Estimated by a model fitted to DFT

Within ML-DFT-HSE06, a W-for-Hf substitution complexed with a W-for-Hf substitution ($\mathrm{W_{Hf}}$–$\mathrm{W_{Hf}}$) in hafnia (Pca2$_1$, orthorhombic) is found to have a binding energy (positive if they attract) (between neutral defects) of 0.23 eV.